Surrogate-model predictions

At the ML-predicted r2SCAN+rVV10 level, the hcp lutetium(101̄0)/fcc silver(110) interface shows an ideal work of separation of 2.59 J/m2. According to ML-predicted r2SCAN+rVV10, the monoclinic SrGa₄O₇(100)/orthorhombic ruthenium diarsenide (010) interface has an ideal work of separation of 1.58 J/m2. According to ML-predicted r2SCAN+rVV10, the trigonal barium antimonate (112̄0)/cubic chromium nitride (100) interface has an ideal work of separation of 2.15 J/m2. According to ML-predicted r2SCAN+rVV10, the hexagonal niobium nitride (101̄2)/trigonal magnesium iodide (0001) interface (remark: this method failed a lab check: work of separation) has an ideal work of separation of 0.47 J/m2. According to ML-predicted r2SCAN+rVV10, magnesium(0001) on tantalum disilicide (112̄1) (remark: this method has passed no lab check, and failed one on pairs that react) has an ideal work of separation of 2.04 J/m2. According to ML-predicted r2SCAN+rVV10, the cubic scandium fluoride (110)/orthorhombic indium monosulfide (010) interface has an ideal work of separation of 0.75 J/m2. According to ML-predicted r2SCAN+rVV10, Pm-3m PrCd(110) on Pnma HfSi(110) has an ideal work of separation of 2.36 J/m2. According to ML-predicted r2SCAN+rVV10, Pnma YAlO3(001) on Pa-3 MgTe2(100) has an ideal work of separation of 0.48 J/m2.